Estimates from a network trained on simulations for known or invented materials (not simulated directly)

With ML-r2SCAN, we obtain for a neutral Ir vacancy in HfIr3 (P63/mmc) a vacancy-induced Δμ_tot of 0.002 Bohr magnetons.

Calculations on a neutral O vacancy in MoO6Te (P21/c) with ML-r2SCAN yield a vacancy-induced Δμ_tot of -0.003 Bohr magnetons.

With ML-r2SCAN, we obtain for a neutral Li vacancy in Li8Ag24Po5 (P-3) a vacancy-induced Δμ_tot of -0.001 Bohr magnetons.

With ML-r2SCAN+U, we obtain for a neutral O vacancy in BBiO3 (R3c) a vacancy-induced Δμ_tot of 0.000 Bohr magnetons.

With ML-r2SCAN, we obtain for a neutral N vacancy in RbB4CN3 (P-1) a vacancy-induced Δμ_tot of 1.010 Bohr magnetons.

With ML-r2SCANh, we obtain for a neutral O vacancy in MnO6Sr5 (C2/m) a vacancy-induced Δμ_tot of 0.000 Bohr magnetons.

With ML-r2SCAN, we obtain for a neutral Sc vacancy in Sc2Y2Al (I4/mmm) a vacancy-induced Δμ_tot of 0.235 Bohr magnetons.

Calculations on a neutral Se vacancy in ordered Te0.2Se0.8Y (I4/mmm) with ML-r2SCAN+rVV10 yield a vacancy-induced Δμ_tot of -0.001 Bohr magnetons.

With ML-r2SCAN, we obtain for a neutral O vacancy in NiSiO3 (Pbca) a vacancy-induced Δμ_tot of 0.002 Bohr magnetons.

Calculations on a neutral Ni vacancy in Ni3Pd9Y4 (P-6m2) with ML-r2SCAN yield a vacancy-induced Δμ_tot of 0.002 Bohr magnetons.

Calculations on a neutral Sc vacancy in Sc6PdZn5 (Cmmm) with ML-r2SCAN yield a vacancy-induced Δμ_tot of 0.001 Bohr magnetons.

Calculations on a neutral Pt vacancy in LaPtSb (P63/mmc) with ML-r2SCAN yield a vacancy-induced Δμ_tot of 0.002 Bohr magnetons.

With ML-r2SCAN, we obtain for a neutral N vacancy in AlSi3N5 (P21/c) a vacancy-induced Δμ_tot of 1.048 Bohr magnetons.

Calculations on a neutral Cd vacancy in CdTe (Fm-3m) with ML-r2SCAN+rVV10 yield a vacancy-induced Δμ_tot of -0.001 Bohr magnetons.

With ML-r2SCAN, we obtain for a neutral C vacancy in C3Nb2Ti (Immm) a vacancy-induced Δμ_tot of -0.003 Bohr magnetons.

Calculations on a neutral Mo vacancy in In9Mo20Sn3 (C222) with ML-PBEsol yield a vacancy-induced Δμ_tot of -0.001 Bohr magnetons.